Estimates, from a fitted model

ML-estimated fundamental gap [electron-volts]
Cd₃Cl₂O₂ = 3.27
LaCuSe₂BrO₆ = 2.77
RbP(SO₄)₂ = 7.43
BaMgCuF₆ = 4.08
Er₂Zn₃GaAgS₈ = 2.59
GdDyS₃ = 2.13
SrScAgTe₃ = 1.09
GdAlS₃ = 3.01
Ba0.2Sr1.8Sb2S3O2 = 2.38
Fe2CuMnO6 = 1.25
TlNbO₃ (thallium niobate) = 2.74
Ru₀.₉₅Br₀.₀₅S₁.₉₆ = 1.38
TlCoS₂ = 0.79
Cd₀.₈In₂.₁Li₀.₀₁Ag₀.₀₉Te₄ = 1.02
YPSe₃S = 2.17